Output of a DFT surrogate for materials that may not exist (not first-principles results).

With ML-HSE06 on a learned potential's paths, we obtain for Ca diffusion via vacancies in CaB9O [P3c1] (ion charge: 2, path: the easiest) a migration energy barrier of 1.57 eV.

Calculations on Ti migration by the vacancy mechanism in Ti5Ge3 [P63/mcm] (path: the easiest) with ML-r2SCAN on a learned potential's paths yield a migration energy barrier of 1.62 eV.

With ML-HSE06 on a learned potential's paths, we obtain for O migration by the vacancy mechanism in K2TcOCl5 [Pnma] (charge: -2, path: the easiest) a migration energy barrier of 0.94 eV.

Calculations on Ge diffusion via vacancies in Ge2OS3 [Fdd2] (ion charge: 2, path: the easiest) with ML-r2SCAN on a learned potential's paths yield a migration energy barrier of 1.00 eV.

With ML-HSE06 on a learned potential's paths, we obtain for Ca diffusion via vacancies in scheelite CaWO4 (ion charge: 2, path: the easiest) a migration energy barrier of 1.84 eV.

With ML-r2SCAN+rVV10 on a learned potential's paths, we obtain for In migration by the vacancy mechanism in InScS3 [Pnma] (charge: 3, path: the easiest) a migration energy barrier of 1.13 eV.

With ML-r2SCAN+rVV10 on a learned potential's paths, we obtain for Se migration by the vacancy mechanism in Ge3Pd4Au2Se4S8 [R-3m] (charge: -2, path: the easiest) a migration energy barrier of 1.27 eV.

Calculations on Zn diffusion via vacancies in Zn4TeS3 [P-43m] (ion charge: 2, path: the easiest) with ML-HSE06 on a learned potential's paths yield a migration energy barrier of 1.01 eV.

With ML-HSE06 on a learned potential's paths, we obtain for O migration by the vacancy mechanism in Bi3AlO6 [R-3] (charge: -2, path: the easiest) a migration energy barrier of 0.68 eV.

Calculations on Cu diffusion via vacancies in BaTmCuTe3 [Cmcm] (ion charge: 1, path: the easiest) with ML-r2SCAN+rVV10 on a learned potential's paths yield a migration energy barrier of 1.44 eV.

With ML-r2SCAN on a learned potential's paths, we obtain for Ru migration by the interstitial mechanism in Y2Mg3Ru [P4/mmm] (path: the easiest) a migration energy barrier of 0.71 eV.

Calculations on N diffusion via vacancies in Zr3N4 [Pnma] (ion charge: -3, path: the easiest) with ML-r2SCAN on a learned potential's paths yield a migration energy barrier of 1.56 eV.

With ML-r2SCAN on a learned potential's paths, we obtain for F interstitial migration in Cs2NaMgBi2F11 [Fm-3m] (ion charge: -1, path: the easiest) a migration energy barrier of 0.50 eV.

Calculations on Si migration by the vacancy mechanism in FeSi3 [Cmce] (path: the easiest) with ML-r2SCAN on a learned potential's paths yield a migration energy barrier of 0.62 eV.

Calculations on S migration by the interstitial mechanism in Y3Sc2S5 [Pbam] (path: the easiest) with ML-r2SCAN on a learned potential's paths yield a migration energy barrier of 0.88 eV.

Calculations on Rh migration by the interstitial mechanism in Ba2YB12Rh36N6 [P4/mbm] (path: the easiest) with ML-r2SCAN on a learned potential's paths yield a migration energy barrier of 0.74 eV.

Calculations on B interstitial migration in Nb2B3 [Cmcm] (path: the easiest) with ML-r2SCAN on a learned potential's paths yield a migration energy barrier of 1.67 eV.

Calculations on Al interstitial migration in NbAl [I4_1md] (path: the easiest) with ML-r2SCAN on a learned potential's paths yield a migration energy barrier of 0.38 eV.

Calculations on Zn diffusion via vacancies in Ba3Zn3Ge7Se12S6 [Pmc2_1] (ion charge: 2, path: the easiest) with ML-HSE06 on a learned potential's paths yield a migration energy barrier of 0.99 eV.

Calculations on S diffusion via vacancies in Sr8Hg8SeS15 [P1] (ion charge: -2, path: the easiest) with ML-r2SCAN on a learned potential's paths yield a migration energy barrier of 0.83 eV.

Calculations on Ni migration by the vacancy mechanism in Mg14NiVO16 [P4/mmm] (charge: 2, path: the easiest) with ML-r2SCAN+U on a learned potential's paths yield a migration energy barrier of 2.68 eV.

With ML-r2SCAN on a learned potential's paths, we obtain for Zn diffusion via vacancies in NbZn [P-62m] (path: the easiest) a migration energy barrier of 0.57 eV.

With ML-r2SCAN+rVV10 on a learned potential's paths, we obtain for S interstitial migration in Bi4Se3S3 [Pca2_1] (path: the easiest) a migration energy barrier of 0.49 eV.

Calculations on Ag diffusion via vacancies in AgNi2AlSe4 [I-42m] (ion charge: 1, path: the easiest) with ML-r2SCAN+rVV10 on a learned potential's paths yield a migration energy barrier of 0.62 eV.

Calculations on Sr diffusion via vacancies in Sr3Y2As4 [C2/c] (ion charge: 2, path: the easiest) with ML-HSE06 on a learned potential's paths yield a migration energy barrier of 0.91 eV.

With ML-r2SCAN+rVV10 on a learned potential's paths, we obtain for As diffusion via vacancies in FePtAs6 [C2/m] (path: the easiest) a migration energy barrier of 1.10 eV.

With ML-HSE06 on a learned potential's paths, we obtain for O diffusion via vacancies in GeO [Pnma] (ion charge: -2, path: the easiest) a migration energy barrier of 0.69 eV.

With ML-r2SCAN on a learned potential's paths, we obtain for Ca interstitial migration in CaAl4S7 [C2/c] (ion charge: 2, path: the easiest) a migration energy barrier of 1.01 eV.

With ML-HSE06 on a learned potential's paths, we obtain for Rb diffusion via vacancies in cubic perovskite RbSrCl3 (ion charge: 1, path: the easiest) a migration energy barrier of 0.43 eV.

With ML-r2SCAN on a learned potential's paths, we obtain for Zn diffusion via vacancies in Ba4Pt2Zn3 [C2/m] (path: the easiest) a migration energy barrier of 1.13 eV.

With ML-r2SCAN+rVV10 on a learned potential's paths, we obtain for Lu diffusion via vacancies in Sr2ErLuAg2S6 [C2/m] (ion charge: 1, path: the easiest) a migration energy barrier of 1.91 eV.

Calculations on Y migration by the vacancy mechanism in Y2S3 [Fddd] (charge: 3, path: the easiest) with ML-HSE06 on a learned potential's paths yield a migration energy barrier of 1.32 eV.